Ni20Ga3B6 in Fm-3m
functional: ML-r2SCAN meta-GGA
phonon free energy at 100 K: 48 meV per atom

AgBiNi2F8 in I422
functional: ML-r2SCAN meta-GGA
phonon free energy at 100 K: 41 meV per atom

hexagonal CuNbO$_2$ in P6$_3$/mmc
functional: ML-r2SCAN meta-GGA
phonon free energy at 100 K: 61 meV per atom

tetragonal Hf$_2$NaNiSn$_2$ in I$\bar{4}$2d
functional: ML-r2SCAN meta-GGA
phonon free energy at 100 K: 21 meV per atom

TlSr2(OH)7 in C2/c
functional: ML-r2SCAN meta-GGA
phonon free energy at 100 K: 155 meV per atom

tetragonal CuGeAs$_2$ in I$\bar{4}$2d
functional: ML-r²SCAN+rVV10
phonon free energy at 100 K: 26 meV per atom

tetragonal NaBiZn$_2$F$_8$ in I422
functional: ML-r2SCAN meta-GGA
phonon free energy at 100 K: 40 meV per atom

tetragonal AgMg$_2$GaSe$_4$ in I$\bar{4}$2m
functional: ML-r²SCAN+rVV10
phonon free energy at 100 K: 25 meV per atom

monoclinic LiTlHPO$_3$ in C2
functional: ML-r²SCAN+rVV10
phonon free energy at 100 K: 99 meV per atom

monoclinic RbThF$_5$ in P2$_1$/c
functional: ML-r²SCAN+U
phonon free energy at 100 K: 36 meV per atom

Nd2Cr4O9 in P-1
functional: ML-r2SCAN meta-GGA
phonon free energy at 100 K: 69 meV per atom

monoclinic Al$_2$Ba$_2$O$_7$ in C2/m
functional: ML-r2SCAN meta-GGA
phonon free energy at 100 K: 67 meV per atom

orthorhombic Rb$_2$MgH$_4$ in Pnma
functional: ML-r2SCAN meta-GGA
phonon free energy at 100 K: 84 meV per atom

monoclinic Sr$_2$CeNbO$_6$ in C2/m
functional: ML-r²SCAN+U
phonon free energy at 100 K: 50 meV per atom

orthorhombic PbSn$_2$TeSe$_2$ in Pnma
functional: ML-r²SCAN+rVV10
phonon free energy at 100 K: 6 meV per atom

orthorhombic magnesium molybdate in Pbcn
functional: ML-r2SCAN meta-GGA
phonon free energy at 100 K: 74 meV per atom